Estimated by a model fitted to DFT

At the surrogate r2SCAN+rVV10 level, tetragonal BaTiO3(110) on Ba2ZnN2(001) shows a work of separation of 0.92 J/m2.